Be2CdSe3 (Imm2), temperature: 300 / ML-DFT-r2SCAN / average LTC at 300 K excluding isotope scattering, from r2SCAN Boltzmann transport calculations 11.8 W m⁻¹ K⁻¹
Tl2CdPuTe4 (I-42m), temperature: 300 / ML-r2SCAN+rVV10 / average LTC at 300 K excluding isotope scattering, from r2SCAN Boltzmann transport calculations 0.39 W m⁻¹ K⁻¹